# Output of a DFT surrogate for materials that may not exist (not calculations)

melt-quenched amorphous In14P26S60 by ML-r²SCAN with HSE06's shift (remark: a learned potential made the glass; this method failed a lab check) -> estimated optical band gap Eg from the Tauc plot 2.48 eV
melt-quenched amorphous 52BaO–48TiO2 (mol%) by ML-r²SCAN with HSE06's shift (remark: a learned potential made the glass; this method failed a lab check) -> estimated optical band gap Eg from the Tauc plot 4.79 eV
melt-quenched amorphous Si11Sb5Se56Te28 by ML-r²SCAN with HSE06's shift (remark: a learned potential made the glass; this method failed a lab check) -> estimated optical band gap Eg from the Tauc plot 1.02 eV
amorphous W22Se51Te27 by ML-r²SCAN with HSE06's shift (remark: a learned potential made the glass; this method failed a lab check) -> estimated optical band gap Eg from the Tauc plot 1.30 eV